orthorhombic GaRbBr4 (Pnma, no. 62) was studied in ML-r2SCAN+rVV10, where its conduction-band effective mass equals 0.49 m₀.

Within ML-r2SCAN+rVV10, orthorhombic AlLi2BaTe2S (Pnma, no. 62) is found to have a conduction-band effective mass of 0.59 m₀.

Within ML-r²SCAN, monoclinic AlZnSrF7 (P21/c, no. 14) is found to have a conduction-band effective mass of 0.57 m₀.

trigonal InScMgCl6 (P-31c, no. 163) was studied in ML-r2SCAN+rVV10, where its conduction-band effective mass equals 4.2 m₀.

Within ML-r2SCAN+rVV10, MgIn2SnO6 (Pna21) is found to have a conduction-band effective mass of 0.256 m₀.

Within ML-r2SCAN+rVV10, hexagonal Ge8H8BrAsO2 (P63, no. 173) is found to have a conduction-band effective mass of 0.98 m₀.

Within ML-r2SCAN+rVV10, K2MoO2S2 (C2/c) is found to have a conduction-band effective mass of 1.87 m₀.

Within ML-r2SCAN+rVV10, triclinic ScSnS3 (P1, no. 1) is found to have a conduction-band effective mass of 0.78 m₀.

triclinic SrV3K4O12 (P1, no. 1) was studied in ML-r2SCAN+U, where its conduction-band effective mass equals 19.6 m₀.

Within ML-r2SCAN+rVV10, tetragonal In2CaZr(C2O4)4·8H2O (I-4, no. 82) is found to have a conduction-band effective mass of 11.1 m₀.

Within ML-r2SCAN+U, triclinic Zn3In4As6O24 (P-1, no. 2) is found to have a conduction-band effective mass of 0.33 m₀.

Within ML-r2SCAN+U, cubic MoNbMg2O6 (Fm-3m, no. 225) is found to have a conduction-band effective mass of 0.94 m₀.